| crystal | method | remark | electron barrier [eV] |
|---|---|---|---|
| fluorite-type PtIn₂(110) on top of trigonal SnSe₂(0001) | ML-r2SCAN+rVV10 with HSE06 band edges | this method failed a lab check | 0.17 |
| hexagonal Zn(0001) on top of orthorhombic BaMgF₄(010) | ML-r2SCAN+rVV10 with HSE06 band edges | this method failed a lab check | 3.12 |
| TiSi₂(010) [Fddd] on top of TiO₂(101) [I4₁/amd] | ML-r2SCAN+rVV10 with HSE06 band edges | this method failed a lab check | 0.18 |
| hexagonal NiSb(101̄0) on top of hexagonal Al₅C₃N(0001) | ML-r2SCAN+rVV10 with HSE06 band edges | this method failed a lab check | 1.44 |
| hexagonal Yb₃Si₅(101̄0) on top of tetragonal BaCu₂O₂(001) | ML-r2SCAN+rVV10 with HSE06 band edges | this method failed a lab check | 0.53 |
| cubic ZrN(100) on top of TiO₂(101) [I4₁/amd] | ML-r2SCAN+rVV10 with HSE06 band edges | this method failed a lab check | 0.13 |
| fcc Cu(111) on top of tetragonal K₂HgO₂(001) | ML-r2SCAN+rVV10 with HSE06 band edges | this method failed a lab check | 2.62 |
| rhombohedral Ti₂O₃(112̄0) on top of trigonal Ag₂BaS₂(0001) | ML-r2SCAN+rVV10 with HSE06 band edges | this method failed a lab check | 0.00 |
| Fd-3m ZrMo2(110) on F-43m ZnS(110) | ML-r2SCAN+rVV10 with HSE06 band edges | this method failed a lab check | 1.11 |
| Fm-3m ThN(100) on Fm-3m MgS(100) | ML-r2SCAN+rVV10 with HSE06 band edges | this method failed a lab check | 0.51 |
| P63/mmc Be(0001) on P-4m2 AlGaAs2(001) [zincblende (100)] | ML-r2SCAN+rVV10 with HSE06 band edges | this method failed a lab check | 1.17 |
| P-3m1 Ta2C(0001) on Ia-3 Dy2O3(110) | ML-r2SCAN+rVV10 with HSE06 band edges | this method failed a lab check; 4f levels left out | 1.29 |
| delafossite PtCoO₂(011̄2) on top of SiO₂(001) [P4₁2₁2] | ML-r2SCAN+rVV10 with HSE06 band edges | this method failed a lab check | 3.99 |
| P63/mmc La(0001) on Cmcm InI(001) | ML-r2SCAN+rVV10 with HSE06 band edges | this method failed a lab check | 0.38 |
| Pnnm Pd2B(110) on R3m InGaZnO4(11-20) | ML-r2SCAN+rVV10 with HSE06 band edges | this method failed a lab check | 0.46 |
| cubic Ni₃Ge(100) on top of rhombohedral YOF(0001) | ML-r2SCAN+rVV10 with HSE06 band edges | this method failed a lab check | 3.02 |
| I4/mcm Ir3Si(001) on P-4m2 InGaP2(100) [zincblende (110)] | ML-r2SCAN+rVV10 with HSE06 band edges | this method failed a lab check | 0.75 |
| TaN(101̄0) [P6̄2m] on top of hexagonal MgTe(101̄0) | ML-r2SCAN+rVV10 with HSE06 band edges | this method failed a lab check | 1.53 |
| monoclinic MoO₂(010) on top of trigonal Rb₂PtC₂(112̄0), fit 2 | ML-r2SCAN+rVV10 with HSE06 band edges | this method failed a lab check | 1.28 |
| monoclinic TiO(001) on top of trigonal HfSe₂(0001) | ML-r2SCAN+rVV10 with HSE06 band edges | this method failed a lab check | 0.10 |
| hexagonal Dy(0001) on top of monoclinic As₂Te₃(001) | ML-r2SCAN+rVV10 with HSE06 band edges | this method failed a lab check; 4f levels left out | 0.11 |
| orthorhombic AuSn₄(001) on top of defect chalcopyrite ZnAl₂Se₄(100) | ML-r2SCAN+rVV10 with HSE06 band edges | this method failed a lab check | 1.34 |
| fcc Rh(110) on top of hexagonal AlN(101̄0) | ML-r2SCAN+rVV10 with HSE06 band edges | this method failed a lab check | 3.27 |
| tetragonal Ti₅Se₄(100) on top of trigonal Pr₂O₂S(011̄1) | ML-r2SCAN+rVV10 with HSE06 band edges | this method failed a lab check; 4f levels left out | 0.92 |
| orthorhombic VB(010) on top of ilmenite-type CaSnO₃(101̄4) | ML-r2SCAN+rVV10 with HSE06 band edges | this method failed a lab check | 0.45 |
| trigonal TiTe₂(0001) on top of cubic ZnS(111)B, fit 2 | ML-r2SCAN+rVV10 with HSE06 band edges | this method failed a lab check | 2.82 |
| rhombohedral Bi(011̄2) on top of cubic CdSe(110), fit 2 | ML-r2SCAN+rVV10 with HSE06 band edges | this method failed a lab check | 0.08 |
| tetragonal TiH₂(101) on top of orthorhombic Ag₂BaSnS₄(001) | ML-r2SCAN+rVV10 with HSE06 band edges | this method failed a lab check | 0.61 |
| hexagonal Pd₂Si(0001) on top of hexagonal SrAgP(101̄0), fit 2 | ML-r2SCAN+rVV10 with HSE06 band edges | this method failed a lab check | 1.01 |
| cubic TbHg(110) on top of rock-salt LiI(100) | ML-r2SCAN+rVV10 with HSE06 band edges | this method failed a lab check; 4f levels left out | 1.85 |
| monoclinic CuAl(001) on top of hexagonal AlN(0001)B, fit 3 | ML-r2SCAN+rVV10 with HSE06 band edges | this method failed a lab check | 2.31 |
| δ-NbN(100) on top of orthorhombic V₂MoO₈(010) | ML-r2SCAN+rVV10 with HSE06 band edges | this method failed a lab check | -0.15 |